{"compound": "MgHf2O5", "space_group": "Cc", "method": "ML-r2SCAN", "shear modulus [GPa]": 81}